Estimates, from a fitted model

Columns: ML-estimated thermal conductivity [W/(m K)]; ML-estimated shear modulus [GPa]; ML-estimated characteristic Debye temperature [K]
AgGa(SO4)2: 1.8 31 383
Na$_{3}$W$_{2}$F$_{15}$ (sodium tungsten fluoride): 1.5 10 214
RbSrF3: 2.4 22 295
Sc$_{4}$Ti$_{3}$O$_{9}$F$_{6}$: 3.8 58 537
Nd$_{3}$Cd$_{6}$Ni$_{6}$P$_{13}$ (neodymium cadmium nickel phosphide): 7.9 47 321
LiY$_{0.54}$Lu$_{0.46}$F$_{4}$ (lithium yttrium lutetium fluoride): 4.2 36 391
NiAsSe$_{3}$: 2.9 22 198
Sn-Pb-Cu compound Sn$_{0.8}$Pb$_{0.2}$Cu$_{2}$: 55 40 269
Mo2PtSe6: 5.1 23 203
Mo$_{2}$S$_{6}$W: 76 41 290
Cs2WO1.76Cl4.24: 0.54 5.6 124
Tl$_{3}$AgSe$_{2}$ (thallium silver selenide): 0.35 11 116
MgSiN$_{2}$Yb$_{0.0184}$Ho$_{0.0016}$O$_{0.03}$: 19 110 866
K$_{2}$As$_{8}$S$_{3}$: 1.4 10 182
YTlSe$_{2}$ (yttrium thallium selenide): 1.2 24 194
ZnSnNAs: 4.9 43 327